Estimates, from a fitted model

# ML-estimated enthalpy of formation [eV/atom]; ML-estimated bulk modulus [GPa]; ML-estimated thermal conductivity [W/(m K)]; ML-estimated Debye temperature [kelvin]
RuGe4 = -0.17, 122, 6.4, 383
TmCd5 = -0.24, 63, 38.1, 218
NaTe = -0.80, 17.5, 0.98, 170
CoFeO2 = -1.40, 164, 7.6, 460
Zr2Pt = -0.83, 144, 9.3, 204
Nb3Al2 = -0.33, 163, 25.8, 448
K3BH6 = -0.36, 14.7, 1.82, 299
Ir2PbO4 = -0.91, 151, 4.34, 260
Au2Na3 = -0.27, 31.8, 63, 174
YGe2 = -0.66, 76, 14.3, 282
AlC (I4_1/acd) = -0.17, 180, 21.7, 855
Tb2Hf = -0.06, 52, 9.0, 184
BaCa6Pb3O13 = -2.44, 108, 2.23, 376
PtMn2 = -0.39, 128, 33.2, 332
Fe0.99Co0.01Te1.88 = -0.18, 88, 3.08, 344
Rb2SrSiHgF10 = -3.15, 44.5, 0.74, 239